Estimated by a model fitted to DFT

According to surrogate HSE06, a H_i interstitial beside interstitial Cu in monoclinic HfO2 (space group P21/c) has a E_B (neutral) of 3.17 eV.
At the ML-HSE06 hybrid DFT level, a complex of a Zn substitutional on Sr and vanadium in an interstitial position in tetragonal TiSrO₃ (space group I4/mcm, no. 140) shows a binding energy Eb (Fermi level in the middle of the gap, > 0 is attractive) of 0.92 eV.
According to surrogate HSE06, an extra, interstitial Cr atom beside the Zr vacancy in monoclinic ZrO2 has a binding energy (positive if they attract) (between neutral defects) of 7.27 eV.
According to ML-HSE06, the Cr_Si-P_Si complex in 4H-SiC has a E_B (neutral) of 1.42 eV.
At the ML-estimated HSE06 level, C on the O site paired with Zn at an Al site in theta-Al2O3 shows an energy released by the reaction C_O(0) + Zn_Al(-1) → C_O–Zn_Al(-1) of 0.15 eV.
At the surrogate HSE06 level, the nearest-neighbour pair of La at a site normally held by Zr and the Be_Zr substitutional defect in HfZrO4 (space group Pc) (an ordered alloy) shows a complex binding energy, Be_Zr(+1) + La_Zr(-1) → Be_Zr–La_Zr(0) of 1.53 eV.
According to estimated HSE06, interstitial F next to interstitial Zn in B4 ZnO has a binding energy (positive if they attract) (F_i(-1) + Zn_i(+2) → F_i–Zn_i(+1)) of 1.45 eV.
At the estimated HSE06 level, an extra H atom between lattice sites with the Be-on-Zn substitution as its nearest neighbour in zinc-blende ZnS shows a binding energy at E_F = the valence band's top of 0.49 eV.
At the ML-predicted HSE06 level, boron replacing a gallium atom next to barium replacing a gallium atom in zinc-blende GaAs (space group F-43m) shows a binding energy for E_F pinned at mid-gap of 0.42 eV.
According to ML-HSE06, the first-neighbour pair formed by Pd substituting for Si and the As-on-Si substitution in diamond cubic Si has a pair binding energy (As_Si(+1) + Pd_Si(-1) → As_Si–Pd_Si(0)) of 0.77 eV.
According to estimated HSE06, N occupying one S site directly beside Al at a site normally held by Mo in 2H-MoS2 (space group P63/mmc) has a binding energy (Fermi level at the conduction band's bottom) of -1.04 eV.
At the ML-predicted HSE06 level, the B_Ga-Fe_Ga pair in β-Ga2O3 (space group C2/m) shows a binding energy, neutral complex from neutral partners of 0.08 eV.
At the ML-predicted HSE06 level, an interstitial C atom in the first coordination shell of Be occupying one Ge site in SiGe, ordered as zinc blende (the real alloy is random) shows an equilibrium binding energy at the valence band's top of 1.95 eV.
According to ML-HSE06, O on C's site next to interstitial K in diamond has a binding energy (attraction positive) for O_C(0) + K_i(+1) → O_C–K_i(+1) of 1.66 eV.
According to surrogate HSE06, S at a site normally held by O with interstitial Na as its nearest neighbour in crystalline InGaZnO4, with Ga and Zn ordered in rows has a E_B (neutral) of 0.14 eV.
According to estimated HSE06, substitutional Cd on the W site adjacent to one N atom in place of a host Se atom in 2H-WSe2 has a charge-conserving binding energy for Cd_W(0) + N_Se(-1) → Cd_W–N_Se(-1) of 0.38 eV.
At the estimated HSE06 level, Y occupying one Ge site next to the C interstitial in rutile GeO2 (space group P42/mnm) shows an energy released by the reaction Y_Ge(-1) + C_i(0) → Y_Ge–C_i(-1) of 0.57 eV.
According to ML-HSE06, a Fe_Al substitution paired with a H atom at an interstitial site in wurtzite AlN has a binding energy (positive if they attract) (Fe_Al(-1) + H_i(+1) → Fe_Al–H_i(0)) of 1.68 eV.
According to ML-predicted HSE06, Te on O's site next to Ti on Si's site in orthorhombic Si2N2O has a Fermi-level-dependent binding energy at mid-gap of 0.79 eV.
According to ML-HSE06, the O_N-Be_i pair in β-Si3N4 has a fixed-charge binding energy for O_N(+1) + Be_i(+2) → O_N–Be_i(+3) of -1.87 eV.
At the estimated HSE06 level, a single Be atom replacing Si adjacent to an interstitial O atom in α-quartz SiO2 (space group P3221) shows a fixed-charge binding energy (q = -1) of 2.16 eV.
At the estimated HSE06 level, Ag occupying one Sc site directly beside substitutional Mo on the Sc site in cubic Sc2O3 (space group Ia-3) shows a binding energy (attraction positive) for Ag_Sc(-2) + Mo_Sc(-1) → Ag_Sc–Mo_Sc(-3) of -0.21 eV.
According to ML-HSE06, the nearest-neighbour configuration of interstitial O and Cd on the Ga sublattice in wurtzite GaN has a binding energy with the Fermi level at mid-gap of 0.01 eV.
According to ML-HSE06, Cl occupying one O site in the first coordination shell of substitutional Y on the Ti site in anatase TiO2 has a binding energy (positive if they attract) (Cl_O(+7) + Y_Ti(-1) → Cl_O–Y_Ti(+6)) of 0.65 eV.
At the surrogate HSE06 level, a nearest-neighbor pair of sulfur on the oxygen site and lanthanum in place of one beryllium atom in wurtzite BeO (space group P63mc) shows a fixed-charge binding energy (q = -1) of 1.72 eV.
At the ML-estimated HSE06 level, a Si atom occupying a Sn site beside N substituting for O in alpha-SnO (space group P4/nmm) shows a fixed-charge binding energy (q = -1) of 0.01 eV.
According to ML-estimated HSE06, Ti occupying one B site as a nearest neighbour of F on the N sublattice in hexagonal BN has a pair binding energy at total charge 0 of 2.27 eV.
At the surrogate HSE06 level, B on Zn's site next to interstitial Fe in zinc-blende ZnSe shows a binding energy with pair and constituents neutral of 0.57 eV.
At the ML-HSE06 level, W on the Ge sublattice directly beside the Be interstitial in germanium shows a binding energy of the neutral pair of 0.89 eV.
At the estimated HSE06 level, the nearest-neighbour configuration of a single S atom replacing Te and Cl substituting for Te in zinc-blende CdTe (space group F-43m) shows a Fermi-level-dependent binding energy at mid-gap of 0.1 eV.
According to surrogate HSE06, K on Ga's site next to interstitial Co in zinc-blende GaP has a complex binding energy, K_Ga(-2) + Co_i(+1) → K_Ga–Co_i(-1) of 1.14 eV.